Learned estimates of DFT results for materials that may not exist (not simulated directly):

RbNaCeBr6 (P-31c)
functional: ML-r²SCAN+rVV10
estimated band gap Eg: 1.51 eV

gallium niobium oxide GaNb₃O₉ (P2₁, No. 4), (102̄) slab, from the bulk band edges
functional: ML-DFT (r2SCAN)
ionization potential: 8.30 eV

Rb₂O (100)/Ge (110)
functional: ML-r²SCAN+rVV10 with HSE06 band edges
VBO (Rb₂O relative to Ge): -0.65 eV

Ti-Cr-Pd compound Ti₂CrPd (P4/mmm, No. 123)
functional: ML-DFT (r2SCAN)
modulus of elasticity in shear: 55 GPa

calcium beryllium aluminum nitride CaBe₂Al₂N₂₀ (Fddd, No. 70), neutral vacancy on the nitrogen sublattice, under nitrogen-rich conditions
functional: ML-DFT (r2SCAN)
formation enthalpy: 0.16 eV

scandium zinc antimonide ScZnSb (F4̄3m, No. 216), (110) slab
functional: ML-DFT (r2SCAN)
E_surf: 0.63 J/m2

cadmium zinc oxide CdZn₃O₄ (P3m1, No. 156), substitutional lithium on the cadmium site
functional: ML-r²SCAN with HSE06 band edges
remark: further charges may be stable
(0/-1) acceptor level above the valence band: 0.30 eV

a-In-Te-Ge (35 at.% Te and 18 at.% Ge, balance In)
functional: ML-r²SCAN+rVV10
remark: a learned potential made the glass
E_form: -0.13 eV per atom